Machine-learning estimates, not calculations

ML-predicted HSE06 gives a nearest-neighbor pair of Si in place of one Ge atom and Cu on the Ge site in quartz-type GeO2 (remark: shallow levels aren't counted) a thermodynamic charge transition level (-1/-2) from the valence band of 3.51 eV.

surrogate HSE06 predicts that a nearest-neighbor pair of a Mo_Sr substitution and an As atom occupying a Sr site in tetragonal SrTiO3 in I4/mcm has a fixed-charge binding energy for As_Sr(+1) + Mo_Sr(+1) → As_Sr–Mo_Sr(+2) of 0.39 eV.

ML-estimated HSE06 predicts that Ca on Zr's site next to Zn on Hf's site in HfZrO4 in Pc (an ordered alloy) (remark: shallow levels aren't counted) has a transition level above valence band (-2/-4) of 1.83 eV.

ML-predicted HSE06 gives the nearest-neighbour configuration of one Co atom in place of a host Si atom and a vacancy left by a missing Si atom in 4H-SiC in P63mc (remark: shallow levels aren't counted) a -2/-3 charge-state transition energy above the VBM of 2.28 eV.

estimated HSE06 predicts that Ga occupying one Si site directly beside the O_Hf substitutional defect in hafnon, HfSiO4 (remark: shallow levels aren't counted) has a position of the +2/+1 level above the VBM of 0.22 eV.

ML-HSE06 predicts that S at a site normally held by O and one P atom in place of a host O atom on neighbouring sites in β-Ga2O3 (remark: shallow levels aren't counted) has a ε(+1/-1) − E_V of 2.97 eV.

ML-predicted r2SCAN predicts that the B interstitial carrying total charge +1 in α-quartz SiO2 has a migration energy of 1.69 eV.

ML-estimated HSE06 gives a complex of Mg in place of one Ca atom and substitutional Se on the F sublattice in fluorite CaF2 a charge-neutral pair binding energy of 0.82 eV.

ML-r2SCAN predicts that the interstitial Pt atom [0] in Cu2O in Pn-3m (cuprite) has a hopping barrier for long-range diffusion of 0.77 eV.

ML-HSE06 predicts that Si substituting Ga and migrating via a Ga vacancy, q = -1 in zinc-blende GaSb has a migration energy of 1.82 eV.

ML-estimated HSE06 predicts that interstitial Fe next to interstitial Si in diamond cubic Si has an energy lowering upon pairing, Fe_i(+1) + Si_i(0) → Fe_i–Si_i(+1) of 1.25 eV.

surrogate HSE06 gives the Zn_Al-Fe_i pair in wurtzite AlN a binding energy associated with Zn_Al(-1) + Fe_i(+2) → Zn_Al–Fe_i(+1) of 1.68 eV.

surrogate HSE06 gives B on the Hf site next to a Nb atom occupying a Hf site in monoclinic HfO2 (remark: shallow levels aren't counted) a transition level above valence band (-2/-3) of 5.32 eV.

surrogate HSE06 gives nitrogen migration by the interstitial mechanism in ZnO in P63mc (wurtzite, charge -3) a long-range migration barrier of 1.69 eV.

estimated HSE06 predicts that indium substituting for titanium beside carbon in place of one titanium atom in rutile TiO2 (remark: shallow levels aren't counted) has a transition level for +2/+1 relative to the VBM of 0.36 eV.

ML-estimated HSE06 gives Li at a site normally held by Zr paired with Mn on the Zr sublattice at nearest-neighbour distance in monoclinic ZrO2 (remark: shallow levels aren't counted) an energy of the +1/0 transition above the valence band top of 0.82 eV.

ML-predicted HSE06 predicts that a complex of the Na-on-Ga substitution and S occupying one P site at nearest-neighbour separation in zinc-blende GaP in F-43m (remark: shallow levels aren't counted) has a transition level above valence band (0/-1) of 0.24 eV.

ML-r2SCAN gives vacancy-mediated Nb_B (V_B partner) in the +2 charge state in BAs in F-43m (zinc-blende) a kinetic barrier to long-range diffusion of 4.04 eV.

estimated HSE06 gives P on O's site next to interstitial N in c-In2O3 (remark: shallow levels aren't counted) a transition level for +4/+2 relative to the VBM of 1.76 eV.

ML-predicted HSE06 gives a Sc_Al substitution paired with interstitial fluorine in θ-Al2O3 (remark: shallow levels aren't counted) a transition level above valence band (0/-1) of 1.44 eV.

surrogate HSE06 gives Be on Ga's site next to interstitial F in zinc-blende GaAs a binding energy at E_F = mid-gap of -0.22 eV.

surrogate HSE06 gives a complex of substitutional chlorine on the carbon sublattice and a hydrogen atom at an interstitial site in diamond (C) (remark: shallow levels aren't counted) an energy of the 0/-1 transition below the conduction band bottom of 0.23 eV.

estimated HSE06 gives tungsten replacing a molybdenum atom beside scandium substituting for molybdenum in bulk 2H-MoS2 (remark: shallow levels aren't counted) a transition level above valence band (-1/-2) of 0.61 eV.

ML-predicted HSE06 predicts that the B-on-Si substitution with interstitial Be as its nearest neighbour in zinc-blende SiGe (an ordered alloy) has a binding energy, neutral complex from neutral partners of 0.91 eV.